tetragonal MnRh3Zr4 in I4/mmm; ML-r2SCAN meta-GGA; bulk over shear modulus 3.88
monoclinic NbSe3 in C2/m; ML-r²SCAN+rVV10; bulk over shear modulus 1.70
tetragonal B2CrV2 in P4/mbm; ML-r2SCAN meta-GGA; bulk over shear modulus 1.200
rhombohedral CFLa2 in R-3m; ML-r2SCAN meta-GGA; bulk over shear modulus 1.98
tetragonal Cu2TiZn4 in I4mm; ML-r2SCAN meta-GGA; bulk over shear modulus 2.35
trigonal Mg3P4Sc2Zn2 in P-3m1; ML-r2SCAN meta-GGA; bulk over shear modulus 1.85
tetragonal AgPt3Sb4Sr2 in P-4m2; ML-r2SCAN meta-GGA; bulk over shear modulus 3.72
orthorhombic B4CrSr in Pbam; ML-r2SCAN meta-GGA; bulk over shear modulus 0.987
BaNi2Sn2 in I4/mmm; ML-r2SCAN meta-GGA; bulk over shear modulus 2.40
orthorhombic Ho6Ni2Pt in Immm; ML-r2SCAN meta-GGA; bulk over shear modulus 2.96
orthorhombic B4La2Rh3Zn2 in Fmmm; ML-r2SCAN meta-GGA; bulk over shear modulus 2.06
tetragonal BaSi2TaZn in I-4m2; ML-r2SCAN meta-GGA; bulk over shear modulus 1.79
hexagonal Al2Fe3Gd in P6/mmm; ML-r2SCAN meta-GGA; bulk over shear modulus 1.57
rhombohedral Pt2RuSr in R-3m; ML-r2SCAN meta-GGA; bulk over shear modulus 2.54
tetragonal Au2CaHfPd6 in I4/mmm; ML-r2SCAN meta-GGA; bulk over shear modulus 2.73
orthorhombic GeO8P2Sr in Imm2; ML-r2SCAN meta-GGA; bulk over shear modulus 1.52